# Predictions of a model fitted to DFT (not calculations)

| Formula | Space group | System | Method | Remark | Result |
|---|---|---|---|---|---|
| tetragonal Re2AgLiO8 | I-4, no. 82 | - | ML-DFT-r2SCAN | - | electronic permittivity by r2SCAN 3.75 |
| monoclinic Sn3CoP3 | P21, no. 4 | (1 0 2) facet, from the bulk band edges | ML-DFT-r2SCAN | - | ionization potential 4.85 eV |
| triclinic NbScCa2Si2O10 | P-1, no. 2 | (0 1 -2) facet | ML-DFT-r2SCAN | - | surface energy 0.99 J/m² |
| tetragonal Ga4MgPd3 | I4/mmm, no. 139 | - | ML-DFT-r2SCAN | - | bulk modulus 122 GPa |
| gold in copper at 800 K | - | - | ML-DFT-r2SCAN | - | free energy of segregation to grain boundaries -0.32 eV |
| monoclinic Mn3CaO8 | P21/m, no. 11 | - | ML-DFT-r2SCAN | - | bulk modulus 116 GPa |
| orthorhombic Mn2SrS4 | Fdd2, no. 43 | - | ML-DFT-r2SCAN | - | electronic permittivity 7.93 |
| triclinic Cd7Zn7Si2Ge14Se31 | P-1, no. 2 | - | ML-r2SCAN+rVV10 | - | shear modulus 17.7 GPa |
| BeZnSi2Sb4 | I-4 | Ti on Zn's site | ML-r2SCAN with HSE06 band edges | further charges may be stable | transition level above valence band (0/-1) 0.85 eV |
| monoclinic GaAl13SrO21 | Cm, no. 8 | (1 1 0) facet | ML-DFT-r2SCAN | - | ionization potential 5.43 eV |
| hexagonal Bi2Mn | P6/mmm, no. 191 | - | ML-r2SCAN+rVV10 | - | bulk modulus 50.8 GPa |
| CaSn0.25Ti0.75O3/NaNbO3 on CaZrO3(001) | - | - | an ML model of a dielectric-dependent hybrid with spin–orbit coupling | this method failed a lab check | electron barrier from the first layer into the second -0.60 eV |
| trigonal CrLiSe2 | P-3m1, no. 164 | - | ML-DFT-HSE06 | - | estimated band gap 1.65 eV |
| cubic InAu6Sc12 | Im-3, no. 204 | - | ML-DFT-r2SCAN | - | formation energy -0.62 eV per atom |
| triclinic C11H9Cl2N3O | P-1, no. 2 | - | ML-r2SCAN+rVV10 | - | hole mass 7.6 m_e |
| amorphous SiO2-HfO2-ZrO2-TiO2 (molar ratio 82:7:6:5) | - | - | ML-r2SCAN+rVV10 | a learned potential made the glass | density 2.79 g/cm³ |
| junction between Ge0.65625Si0.34375 and Ge0.3125Si0.6875, strained to In0.125Ga0.875As (110) | - | - | ML-HSE06 with spin–orbit coupling | this method failed a lab check | hole barrier from the first layer into the second 0.21 eV |
| hexagonal AlYO3 | P63cm, no. 185 | neutral oxygen monovacancy (V_{O}), under oxygen-rich conditions | ML-DFT-r2SCAN | - | formation energy 6.56 eV |
| LaGe contact on In2AsP(001) | - | - | ML-r2SCAN with HSE06 band edges | this method failed a lab check | electron barrier -0.35 eV |
| orthorhombic Au4RuCu2Zn11Ca2 | Pnma, no. 62 | - | ML-DFT-HSE06 | - | estimated band gap 0.00 eV |
| orthorhombic Mn2CaO4 | Pnma, no. 62 | (1 2 1) facet | ML-r2SCAN+U | - | ionization potential 4.73 eV |
| monoclinic W2LuTlO8 | C2/c, no. 15 | - | ML-DFT-r2SCAN | - | mean electron effective mass 2.75 electron masses |
| junction between La0.5Bi0.5Al0.25Sc0.75O3 and CaSnO3, strained to LSAT (001) | - | - | an ML model of a dielectric-dependent hybrid with spin–orbit coupling | this method failed a lab check | hole barrier from the first layer into the second 1.77 eV |
| tetragonal KSb4F13 | I4/m, no. 87 | - | ML-DFT-HSE06 | - | estimated band gap 6.09 eV |